Q: What does ML-DFT-r2SCAN give for YHfU3Al4Tl9Co2 in P-6m2?
A: The estimated band gap is 0.00 eV.

Task: estimate the ML-DFT-r2SCAN result for Pb21In3Sc2Yb35 in Pmmm.
Answer: estimated band gap 0.00 eV

Task: estimate the ML-DFT-r2SCAN result for IrAg2Sr4 in R-3m.
Answer: estimated band gap 0.00 eV

Q: What does ML-DFT-r2SCAN give for ScF3 in P6/mmm?
A: The estimated band gap is 7.12 eV.